Machine-learning estimates, not calculations

1. 2H-MoS<sub>2</sub> in P6<sub>3</sub>/mmc, tantalum dopant on a molybdenum site next to a tantalum dopant on a molybdenum site (Ta<sub>Mo</sub>–Ta<sub>Mo</sub>): ML-estimated HSE06 hybrid DFT E<sub>b</sub> for neutral pair from neutral constituents (isolated defects minus complex) -0.18 eV